Rough figures, taken from calculations and perturbed at random

Compound, Space group, System, Theory, Remark, Result
BAs, F-43m, "S_As bound to a nearest-neighbour As vacancy, q = 0, zinc-blende", approximate HSE06, "In r2SCAN the search met a form with two or more host atoms on other elements' sites, 4.0 eV under the path's top; The program warned of excitonic_instability at the lowest form or on the highest hop, so an electronic state may not be the lowest; At the highest saddle the closed shell isn't the lowest electronic state", long-range migration barrier (in all three dimensions) 6.2 eV
HfO2, Pca21, "migration of interstitial Mn, polar orthorhombic, charge +3, unpaired electrons: 4", approximate HSE06, "r2SCAN's barrier changed by +0.44 eV from the smaller supercell to the larger, so it may not be converged in the cell's size", migration barrier (along [0 0 1]) 2.31 eV
AlAs, F-43m, "interstitially diffusing W carrying total charge 0, zinc-blende", approximate HSE06, "At the highest saddle the closed shell isn't the lowest electronic state; If the spin changes on the way, to 2 unpaired electrons, the barrier in r2SCAN could be as low as 2.65 eV", migration barrier (in all three dimensions) 2.71 eV
InGaZnO4, P2/m, "migration of interstitial La, ordered crystalline, charge +3", approximate r2SCAN, In r2SCAN another form that isn't compact lies up to 0.5 eV below the one that the barrier counts from, rate-limiting migration barrier (along [0 1 0]) 1.86 eV
Al, -, "interstitial F, fcc", approximate r2SCAN, -, hopping barrier for long-range diffusion (in all three dimensions) 0.33 eV
garnet Y3Al5O12, -, "interstitial Mo in the +2 charge state, unpaired electrons: 2", approximate r2SCAN, -, rate-limiting migration barrier (in all three dimensions) 0.78 eV
zinc-blende GaP, -, Sn_Ga-V_Ga pair with charge -2, approximate r2SCAN, -, energy barrier for diffusion (excluding formation) (in all three dimensions) 2.57 eV
diamond, -, In_C–V_C pair carrying total charge +1, approximate r2SCAN, At the highest saddle the closed shell isn't the lowest electronic state, hopping barrier for long-range diffusion (in all three dimensions) 11.58 eV
AlN, P63mc, "vacancy-assisted Ga on Al sites (with V_Al) in charge state -3, wurtzite", approximate HSE06, -, migration barrier (within the (0 0 1) plane) 2.01 eV
Sc2O3, -, "Ge_int(0), bixbyite", approximate r2SCAN, -, long-range migration barrier (in all three dimensions) 1.36 eV
wurtzite ZnO, -, Mg interstitial with charge +2, approximate HSE06, -, hopping barrier for long-range diffusion (within the (0 0 1) plane) 1.02 eV
NiSi, Pnma, "vacancy-mediated phosphorus diffusion, orthorhombic, on Si's site, paired with a vacancy of Si", approximate r2SCAN, -, kinetic barrier to long-range diffusion (at least along [0 1 0]) 1.35 eV